Output of a DFT surrogate (not simulated directly):

We ran ML-HSE06 on Al<sub>2</sub>SiSn<sub>2</sub>O<sub>10</sub> (space group I4/mmm) and found that its optical permittivity ε<sub>opt</sub> is 3.39. We ran ML-HSE06 on Ga<sub>4</sub>SiP<sub>7</sub> (space group Pnna) and found that its optical permittivity ε<sub>opt</sub> is 9.6. We ran ML-r2SCAN on Si<sub>2</sub>Mo<sub>4</sub>Se<sub>15</sub> (space group P3) and found that its ε<sub>∞</sub> (r2SCAN) is 8.6. We ran ML-HSE06 on SrCuO<sub>2</sub>(O<sub>2</sub>) (space group P-1) and found that its optical permittivity ε<sub>opt</sub> is 3.96. We ran ML-r2SCAN on Y<sub>2</sub>SiS<sub>5</sub> (space group P2<sub>1</sub>/c) and found that its ε<sub>∞</sub> (r2SCAN) is 6.35. We ran ML-r2SCAN on sodium trivanadate (space group P2<sub>1</sub>/m) and found that its optical permittivity ε<sub>opt</sub> is 4.59. We ran ML-r2SCAN on K2PaF6 (space group P42/mnm) and found that its ε<sub>∞</sub> (r2SCAN) is 2.08. When cesium orthovanadate (space group Pnma) is calculated with ML-r2SCAN, the optical permittivity ε<sub>opt</sub> is 2.94. When the lanthanum copper titanium oxide La<sub>2</sub>CuTiO<sub>6</sub> (space group P2<sub>1</sub>/c) is calculated with ML-HSE06, on the structure from r²SCAN+U, the optical permittivity ε<sub>opt</sub> is 4.99. We ran ML-r²SCAN and r²SCAN+rVV10 on Bi<sub>6</sub>Se<sub>8</sub>S (space group I-43m) and found that its optical permittivity ε<sub>opt</sub> is 14.1. We ran ML-r²SCAN+U and HSE06 on ordered Cs<sub>0.5</sub>Rb<sub>0.5</sub>CuCl<sub>3</sub> (space group Cmcm) and found that its optical permittivity ε<sub>opt</sub> is 3.40. When the yttrium gold oxide YAuO<sub>3</sub> (space group Pbcm) is calculated with ML-r2SCAN, the ε<sub>∞</sub> (r2SCAN) is 5.33. When the thallium silver selenide TlAgSe<sub>4</sub> (space group P2<sub>1</sub>/c) is calculated with ML-r2SCAN, the ε<sub>∞</sub> (r2SCAN) is 11.3. We ran ML-r²SCAN and HSE06 on Na2Fe2TeO6 (space group C2/m) and found that its optical permittivity ε<sub>opt</sub> is 3.65. We ran ML-r2SCAN on BiFe3(BO3)4 (space group R32) and found that its optical permittivity ε<sub>opt</sub> is 4.76. We ran ML-r2SCAN on the copper zinc aluminum selenide CuZn<sub>6</sub>AlSe<sub>8</sub> (space group P2<sub>1</sub>/c) and found that its optical permittivity ε<sub>opt</sub> is 6.55. We ran ML-HSE06 on Ba<sub>3</sub>Mg<sub>4</sub>(BO<sub>3</sub>)<sub>3</sub>F<sub>5</sub> (space group P6<sub>3</sub>mc) and found that its optical permittivity ε<sub>opt</sub> is 2.66. When the silver beryllium arsenide AgBeAs (space group F-43m) is calculated with ML-r²SCANh, the optical permittivity ε<sub>opt</sub> is 13.1. When AgTi<sub>2</sub>(AsO<sub>4</sub>)<sub>3</sub> (space group R-3c) is calculated with ML-HSE06, the optical permittivity ε<sub>opt</sub> is 3.60. We ran ML-r2SCAN on perovskite BiRhO<sub>3</sub> and found that its optical permittivity ε<sub>opt</sub> is 12.0. When K3TlZn2Ge2Te8 (space group P222) is calculated with ML-r2SCAN, the ε<sub>∞</sub> (r2SCAN) is 7.82. When Mg<sub>4</sub>TcIn<sub>8</sub>Sn<sub>3</sub>As<sub>16</sub> (space group I-4m2) is calculated with ML-r2SCAN, the ε<sub>∞</sub> (r2SCAN) is 12.2. We ran ML-HSE06 on Si<sub>5</sub>P<sub>2</sub>N<sub>3</sub> (space group P1) and found that its optical permittivity ε<sub>opt</sub> is 7.00. We ran ML-r2SCAN on Ba<sub>7</sub>Ru(BO<sub>3</sub>)<sub>6</sub> (space group R-3) and found that its optical permittivity ε<sub>opt</sub> is 3.49. When BaTiTeO<sub>6</sub> (space group P312) is calculated with ML-r2SCAN, the ε<sub>∞</sub> (r2SCAN) is 3.67. We ran ML-r²SCAN+U and HSE06 on the barium manganese fluoride Ba<sub>2</sub>Mn<sub>2</sub>F<sub>11</sub> (space group P3<sub>2</sub>) and found that its optical permittivity ε<sub>opt</sub> is 2.51. We ran ML-r2SCAN on InSi4P (space group C2) and found that its ε<sub>∞</sub> (r2SCAN) is 12.4. We ran ML-r²SCAN and HSE06 on Pr<sub>6</sub>Sc<sub>4</sub>N<sub>5</sub>Cl<sub>15</sub> (space group P2<sub>1</sub>) and found that its optical permittivity ε<sub>opt</sub> is 4.08. We ran ML-r2SCAN on Sr<sub>10</sub>Ta<sub>2</sub>Ge<sub>3</sub>O<sub>9</sub> (space group Pmma) and found that its optical permittivity ε<sub>opt</sub> is 7.35. We ran ML-HSE06 on FeCr2O4 (space group Cmcm) and found that its optical permittivity ε<sub>opt</sub> is 5.38. When Sc3InO6 (space group Cmc21) is calculated with ML-HSE06, the optical permittivity ε<sub>opt</sub> is 4.30. We ran ML-HSE06 on the bismuth cadmium selenide Bi<sub>2</sub>CdSe<sub>4</sub> (space group Fd-3m) and found that its optical permittivity ε<sub>opt</sub> is 10.1.